Estimates, from a fitted model

Columns: ML-estimated work function [eV]; ML-estimated bulk modulus [GPa]
CoP2As | 4.9, 150
Sr2P | 2.7, 36.8
V3C2 | 3.9, 274
Ti0.75Ta0.25C0.91 | 4.0, 261
Co0.03Ir0.97 (space group Fm-3m, cubic) | 5.6, 352
Ce0.96Ca0.04B6.09 | 2.6, 173
La0.1Li0.9B6 | 3.5, 157
Sn3N5 | 4.4, 184
La0.7Sr0.3B6 | 2.5, 170
Tm2CdSi2 | 3.8, 91
Te0.012P0.988 | 4.5, 23.6
Nb3Mn | 4.3, 196
P0.9958Se0.0042 | 4.3, 24.7
RbAs2Os2 | 1.2, 53
SbGa2S4 | 5.3, 23.6
RbGdFeF7 | 4.7, 46.1
Hf5Mo3 | 3.8, 142
Ca3SrO (space group Pm-3m, cubic) | 2.9, 31.8
Zn0.94Cu0.06H6C4O6 | 5.3, 20.5
Re0.9Al0.1B2 | 4.8, 346
CeB6.1C0.1 | 2.7, 178
Ti3Au0.8Ni0.2 | 4.1, 143
YTi2 | 3.4, 72
Cu3BiTe3 (space group P212121, orthorhombic) | 4.7, 34.6
NiN2C2O2 | 5.4, 37.9
GeBr3 | 5.1, 8.5
TlTe2 | 4.8, 23.9
SrGa5.84Al0.25 | 3.8, 58
Co2.08Cr0.92O4 | 5.4, 157
SnCoTe2 | 4.8, 45.0
HoB6 | 4.6, 168
Ta0.92As0.2S0.8 | 4.7, 141